Ta9CoRe3As3 (I-42m) / ML-DFT-PBEsol / formation energy -0.4 eV/atom
In0.3125Al0.1875Ga0.5As0.3125P0.6875/GaAs on GaAs0.6875P0.3125(110) / ML-HSE06+SOC (remark: this method failed a lab check) / electron barrier from the first layer into the second -0.1 eV